MnCrGaNi (I4/mmm) by ML-r²SCAN → estimated band gap 0.00 eV
ZnGdAgSe3 (Cmcm, No. 63) by ML-r2SCAN+rVV10 and HSE06 → static permittivity 14.0